We used a machine-learned model to estimate what the named method would give for every value below; these are not calculations or measurements. Some random noise has been added.

For an interstitial Mn atom immediately neighbouring an extra Mn atom between lattice sites in SiGe, ordered as zinc blende (the real alloy is random), the defect binding energy (pair and separate parts all uncharged, positive means bound) expected from surrogate HSE06 is 1.13 eV.
Property: pair binding energy; system: an extra Pd atom between lattice sites immediately neighbouring a single Nb atom replacing Si in Si (Fd-3m) (remark: all defects neutral); surrogate HSE06 value: about 1.4 eV.
Property: binding energy (drop in energy from two distant neutral defects to one neutral pair); system: a complex of one P atom in place of a host Ge atom and a single Sn atom replacing Si at nearest-neighbour separation in SiGe, ordered as zinc blende (the real alloy is random); surrogate HSE06 value: about 0.5 eV.
The surrogate HSE06 neutral-state binding energy for a defect pair in silicon with a single As atom replacing Si next to Te at a site normally held by Si is 0.46 eV.
The interstitial trapping energy (energy before capture minus energy after, neutral charge states throughout) that surrogate HSE06 assigns to a single Hf interstitial held at a vacancy with four N on neighbouring lattice sites in Ge (Fd-3m) is 3.3 eV.
The predicted incremental interstitial binding energy for the complex formed when the Ti interstitial joins a vacant site bordered by one Sn in substitutional positions in silicon (remark: all defects neutral), using surrogate HSE06, is 2.31 eV.
As for a single Ru interstitial as a nearest neighbour of Li on a host lattice site in silicon (remark: all defects neutral), the pairwise binding energy with surrogate HSE06 comes out at 2.7 eV.
In the surrogate HSE06 description of a complex of Hf on the Si sublattice and the Ti_i defect at nearest-neighbour separation in Si, the neutral-state binding energy is 1.34 eV.
If you need the pair binding energy for a defect pair in SiGe, ordered as zinc blende (the real alloy is random) with one Ta atom in place of a host Si atom next to Cr occupying one Si site (remark: all defects neutral), surrogate HSE06 gives 1.3 eV.
The surrogate HSE06 binding energy for the nearest-neighbour configuration of one Pd atom in an interstitial position and a substitutional N atom in germanium (remark: all defects neutral) is 1.08 eV.
[surrogate HSE06] The association energy (energy released on pairing, with all species neutral) for substitutional In on the Ge site as a nearest neighbour of the Sc interstitial in SiGe (F-43m) is 2.2 eV.
Within the surrogate HSE06 approximation, the neutral-pair binding energy (positive when the pair is more stable than its separate neutral parts) for Ge containing substitutional Mo on the Ge site and the Hf_i defect as nearest neighbours takes the value about 2.1 eV.
